ML-r2SCAN predicts that Cs2Ba3La2Nb4O18 (P-1) has an electron density of states mass of 4.4 m_e.

ML-r²SCAN+rVV10 predicts that (N₂H₅)(GaF₄) (C2/c, no. 15) has an electron density of states mass of 0.53 m_e.

ML-r2SCAN predicts that FrMg₂IO₆ (R3, no. 146) has an electron density of states mass of 0.50 m_e.

ML-r²SCAN+rVV10 gives Y₃Al₅Te₂Se₆S₃ (R3, no. 146) an electron density of states mass of 1.98 m_e.